The numbers that follow are not calculations or measurements: all are machine-learned estimates of what the specified method would give. Some random noise has been added.

Turning to an overlayer of CuAu(101) on YOF(0001) (rhombohedral oxyfluoride structure) with 8.9e14 Cl atoms per square centimetre at the buried interface (remark: not checked against measurements), the ML-estimated r2SCAN relaxed adhesion energy (work per area to split the interface, minimized over which surface keeps the impurity) amounts to 0.1 J/m².
Within the ML-estimated HSE06 approximation, the defect binding energy (pair and separate parts all uncharged, positive means bound) for substitutional Li on the Ga site as a nearest neighbour of Ta on the In sublattice in InGaZnO4 takes the value 3.7 eV.
When substitutional Ba on the Hf site paired with a vacancy left by a missing O atom at nearest-neighbour distance in hafnon, HfSiO4 (remark: all defects neutral) is treated with ML-estimated HSE06, the binding energy is 7.7 eV.
The table lists the ML-estimated r2SCAN work of separation after relaxation for the Rh(111)/O-ended delafossite-type PdCoO2(0001) boundary decorated with B at 0.86 monolayer coverage (remark: not checked against measurements) as 3.84 J/m2.
Density functional theory with ML-estimated HSE06 puts the pair stabilization energy (energy saved by combining two neutral defects into a neutral complex) for the 1NN complex of Sr occupying one Ge site with the C_i defect in SiGe, ordered as zinc blende (the real alloy is random) at 1.8 eV.
Going by ML-estimated HSE06, the binding energy for the Fe_i defect immediately neighbouring substitutional Cd on the Si site in SiGe, ordered as zinc blende (the real alloy is random) (remark: all defects neutral) should be 1.7 eV.
The short answer is that the ML-estimated HSE06 binding energy (separated minus paired, all defects neutral) for the nearest-neighbour configuration of a single La atom replacing Ge and Ga substituting for Si in SiGe, ordered as zinc blende (the real alloy is random) is 1.12 eV.
[ML-estimated HSE06] The pair binding strength (energy by which the neutral pair lies below its separate neutral constituents) for a single Al atom replacing Cd in the first coordination shell of Br substituting for Te in CdTe (F-43m) is about 0.0 eV.
The film-substrate work of separation (including relaxation, with the impurity remaining on the surface where it is more stable) obtained with ML-estimated r2SCAN for an interface holding N at 13.7 atoms per nm² between Sn(100) and Ni2Si(210) (Co2Si structure) (remark: not checked against measurements) is 0.9 J/m².
The ML-estimated HSE06 prediction for the defect-defect binding energy of rock-salt MgO with one Cl atom in an interstitial position sitting right next to an extra N atom between lattice sites (remark: all defects neutral) is about 2.04 eV.
The ML-estimated HSE06 data give the binding energy (drop in energy from two distant neutral defects to one neutral pair) for a complex of N on the O sublattice and Au on the In sublattice at nearest-neighbour separation in InGaZnO4 (P2/m) as about 0.8 eV.
ML-estimated HSE06 puts the full dissociation energy (cost of separating the cluster into a vacancy and individual dopants, all neutral) for a vacancy with three Si and one C on neighbouring lattice sites in germanium at about -0.3 eV.
In the ML-estimated HSE06 description of a single Sc interstitial in the first coordination shell of interstitial Zr in Sc2O3 (Ia-3), the association energy (energy released on pairing, with all species neutral) is about -0.6 eV.
